Q: What does ML-r²SCAN give for the (011) surface of Sr3Ga2N4 (space group P212121)?
A: The ionisation energy is 2.6 eV.

Task: estimate the ML-r²SCAN+rVV10 result for the (101) surface of Be4N2O (space group I-42d).
Answer: ionisation energy 5.3 eV

Task: estimate the ML-r²SCAN+U+rVV10 result for a (010)-oriented surface of RbVO3 (space group No. 57).
Answer: ionisation energy 6.7 eV

Q: What does ML-r²SCAN+rVV10 give for the (10-6) surface of Na8ScBi7S16 (space group C2/m)?
A: The ionisation energy is 5.1 eV.

Q: What does ML-r²SCAN give for a (100)-oriented surface of Sr2Ir3O8 (space group No. 12)?
A: The ionisation energy is 1.8 eV.

Task: estimate the ML-r²SCAN result for a (10-10)-oriented surface of Rb3BO3 (space group No. 167).
Answer: ionisation energy 2.2 eV

Task: estimate the ML-r²SCAN result for a (111)-oriented surface of Sr4Nb4O13(O2) (space group No. 4).
Answer: ionisation energy 5.7 eV

Q: What does ML-r²SCAN give for the (130) surface of MgPd2O5 (space group Cmcm)?
A: The ionisation energy is 6.0 eV.

Task: estimate the ML-r²SCAN+rVV10 result for a (010)-oriented surface of SnSbP (space group No. 55).
Answer: ionisation energy 5.0 eV

Q: What does ML-r²SCAN give for the (10-1) surface of Ca2MgIrO6 (space group C2/m)?
A: The ionisation energy is 5.6 eV.

Q: What does ML-r²SCAN+rVV10 give for a (310)-oriented surface of CuAl3PN5 (space group No. 20)?
A: The ionisation energy is 4.5 eV.

Task: estimate the ML-r²SCAN+rVV10 result for a (10-12)-oriented surface of Ba8TiHf7O24 (space group No. 164).
Answer: ionisation energy 5.0 eV

Task: estimate the ML-r²SCAN+rVV10 result for a (001)-oriented surface of RbLa(SeO3)2 (space group No. 15).
Answer: ionisation energy 6.0 eV

Q: What does ML-r²SCAN+rVV10 give for a (10-10)-oriented surface of LiIn3Ag3PSe6 (space group No. 186)?
A: The ionisation energy is 5.2 eV.

Q: What does ML-r²SCAN+D4 give for a (001)-oriented surface of YPS3 (space group No. 11)?
A: The ionisation energy is 6.3 eV.

Task: estimate the ML-r²SCAN+rVV10 result for the (010) surface of CsYZnTe3 (space group Cmcm).
Answer: ionisation energy 2.8 eV

Task: estimate the ML-r²SCAN+rVV10 result for a (001)-oriented surface of SrCaScO3Cl (space group No. 129).
Answer: ionisation energy 6.6 eV

Q: What does ML-r²SCAN give for a (110)-oriented surface of CsZnS2 (space group No. 15)?
A: The ionisation energy is 3.8 eV.

Task: estimate the ML-r²SCAN result for the (112) surface of LiIn3Sb2Te2 (space group P-4m2).
Answer: ionisation energy 5.1 eV

Q: What does ML-r²SCAN give for a (001)-oriented surface of MgB50C2 (space group No. 111)?
A: The ionisation energy is 4.7 eV.

Task: estimate the ML-r²SCAN result for the (111) surface of ZrSc2Ag2GeS8 (space group Fdd2).
Answer: ionisation energy 5.7 eV

Q: What does ML-r²SCAN+rVV10 give for a (10-11)-oriented surface of MgZrO3 (space group No. 148)?
A: The ionisation energy is 6.8 eV.

Task: estimate the ML-r²SCAN+rVV10 result for a (33-1)-oriented surface of Y2AlZn6Ag3Se12 (space group No. 9).
Answer: ionisation energy 5.8 eV

Task: estimate the ML-r²SCAN result for the (11-20) surface of Cd5Se4S (space group R3m).
Answer: ionisation energy 6.0 eV